{"formula": "triclinic P4 Se11 Te1 Ti2", "sg": "P1", "xc": "ML-r2SCAN and r2SCAN+rVV10", "total (electronic + ionic) dielectric constant": 13.6}
{"formula": "tetragonal Pd1 S1", "sg": "P4₂/m", "case": "Co dopant on a Pd site, Δμ at the growth limit of lowest defect ΔH_f", "xc": "ML-r2SCAN with HSE06 band edges", "remark": "further charges may be stable", "formation energy ΔE_f with the Fermi level at the center of the bandgap [eV]": 0.13}
{"formula": "GaAs/Al₀.₀₆₂₅Ga₀.₉₃₇₅Sb, pseudomorphic on Cd₀.₀₆₂₅Mg₀.₉₃₇₅Se(110)", "xc": "ML-HSE06 + spin-orbit coupling", "remark": "this method failed a lab check", "ΔE_c (Al₀.₀₆₂₅Ga₀.₉₃₇₅Sb relative to GaAs) [eV]": 0.77}
{"formula": "RhSn on amorphous ZrO2", "xc": "ML-r2SCAN meta-GGA", "remark": "a learned potential made the glass", "ideal work of separation with unrelaxed surfaces [J/m²]": 0.53}
{"formula": "amorphous Dy0.6Hf0.4O1.7 on monolayer MoS2", "xc": "ML-r2SCAN with hybrid band edges", "remark": "a learned potential made the glass; this method failed a lab check; 4f levels left out", "electron tunneling barrier [eV]": 3.24}
{"formula": "monoclinic K2 Sc2 Se6 Ti1", "sg": "C2/m", "xc": "ML-r2SCAN meta-GGA", "hole mass [m_e]": 0.45}
{"formula": "BaBi2O4", "sg": "C2/m", "case": "Bi and Ba on each other's sites, charge: 0", "xc": "ML-r2SCAN+rVV10", "antisite pair formation energy (nearby sites) [eV]": 1.21}
{"formula": "amorphous Ti-doped SiO₂ (19 cation % Ti)", "xc": "ML-HSE06 hybrid DFT", "remark": "a learned potential made the glass", "predicted band gap including tail states [eV]": 5.16}
{"formula": "orthorhombic B2 Co3 Ga4 Re15", "sg": "Cmmm", "xc": "ML-DFT (PBEsol)", "predicted E_g [eV]": 0.00}
{"formula": "amorphous hafnium titanium aluminum lanthanum oxide (Hf₀.₃₆Ti₀.₂₄Al₀.₂₂La₀.₁₈O₁.₈)", "xc": "ML-r2SCAN+rVV10", "remark": "a learned potential made the glass", "density ρ [g/cm³]": 6.41}
{"formula": "Ti3Si4Pb3W2O21", "sg": "I-4m2", "xc": "ML-r2SCAN meta-GGA", "m_e* [m_e]": 6.7}
{"formula": "film of Ar(100) [Fm3̄m] on InAs(110) [F4̄3m]", "xc": "ML-r2SCAN+rVV10", "remark": "this method failed a lab check", "ideal work of separation [J/m²]": 0.12}